Approximate values: calculated results with some random noise added.

Method: approximate HSE06; property: binding energy (positive if they attract) (between neutral defects); structure: Ga on Si's site next to In on Si's site in diamond cubic Si (Fd-3m); value: about 0.90 eV.
In the approximate HSE06 with spin–orbit coupling description of the ZnO/Mg₀.₀₆₂₅Cd₀.₁₂₅Zn₀.₈₁₂₅O heterojunction on a (101̄0) ZnO substrate, the electron barrier from the first layer into the second is about -0.4 eV.
The value we adopt for the approximate HSE06 segregation energy (from the interior of Si0.5Ge0.5) of Bi_Ge or Bi_Si at the Si₀.₅Ge₀.₅/Ge(001) heterointerface (1.55×10¹⁴ per cm²) (remark: the alloy is an ordered stand-in) is 0.1 eV.
Next is a bilayer with PbBi₂Te₄ on top of In2Se3-oct, where approximate r2SCAN+rVV10 with HSE06 band edges puts the electron barrier from the lower sheet into the upper at -0.31 eV.
The entry for Pᵢ diffusion in monoclinic InGaZnO₄ (indium gallium zinc oxide) (P2/m, ordered crystalline, 5+ charge state) (remark: In r2SCAN a form with the displaced host atom further from the guest, or the host further rearranged, lies up to 0.3 eV below the lowest compact form) records the approximate HSE06 migration barrier (along [0 1 0]) as about 2.29 eV.
We report the approximate r2SCAN vacancy formation energy for Ru-vacancy-assisted migration of Ru-site W in hexagonal Ru (ruthenium metal) (P6₃/mmc, hcp) as 3.18 eV.
As for lead occupying the silicon site at the interface of GaP grown on (001)-oriented silicon (0.84×10¹⁴ per cm²), the shift of the band offsets (GaP less Si) with approximate r2SCAN comes out at about 0.05 eV.
